Estimated by a model fitted to DFT

| formula | theory | remark | ideal work of separation [J m-2] |
|---|---|---|---|
| Pm-3m NdHg(100) on Im-3m Fe(110) | ML-r2SCAN+rVV10 | - | 3.3 |
| Pnnm CuSe₂(101) deposited on P3̄m1 MgCl₂(0001) | ML-r2SCAN+rVV10 | this method failed a lab check: work of separation | 0.2 |
| Pm-3m TbHg(110) on Pnma Co2Si(100) | ML-r2SCAN+rVV10 | - | 3.5 |
| Sc(0001)/Ga₂O₃(010) (β-gallia structure) interface | ML-r2SCAN+rVV10 | this method failed a lab check: a work of adhesion's change between two substrates | 4.2 |
| P6322 Ni3N(0001) on I-42d CaGeN2(001) | ML-r2SCAN+rVV10 | this method failed a lab check: work of separation | 2.7 |
| P6/mmm LaCu₂(0001) deposited on P3̄m1 PtSe₂(0001) | ML-r2SCAN+rVV10 | - | 1.6 |
| P3̄m1 HfTe₂(0001) deposited on I4/mcm Ta₂Ni(211) | ML-r2SCAN+rVV10 | - | 1.6 |
| Fd3̄m LaNi₂(110) deposited on Ima2 Ca₂Ga₂O₅(010) | ML-r2SCAN+rVV10 | this method failed a lab check: work of separation | 2.1 |
| I4/mcm Ba3TiS5(001) on Pca21 PtGeSe(100) | ML-r2SCAN+rVV10 | - | 1.1 |
| Cmc2₁ Bi₂SiO₅(110) deposited on Pnma LaFeO₃(100) | ML-r2SCAN+rVV10 | - | 1.6 |
| Cmcm NbB(010) deposited on I4₁/amd YVO₄(100) | ML-r2SCAN+rVV10 | this method failed a lab check: work of separation | 2 |
| Pmc21 InGaN2(110) [wurtzite (10-10)] on P212121 BaSiO3(001) | ML-r2SCAN+rVV10 | - | 1.4 |
| Pm3̄m NiAl(110) deposited on Pm3̄m Pd₃Sn(110) | ML-r2SCAN+rVV10 | - | 3.5 |
| I4/mmm In(101) deposited on Fd3̄m HfW₂(100) | ML-r2SCAN+rVV10 | - | 3.5 |
| P4₂/mnm SnO₂(100) deposited on P3̄m1 SrMg₂Sb₂(0001) | ML-r2SCAN+rVV10 | - | 1.2 |
| Fm3̄m TaN(100) deposited on P4/nmm SrHCl(001) | ML-r2SCAN+rVV10 | this method failed a lab check: work of separation | 0.3 |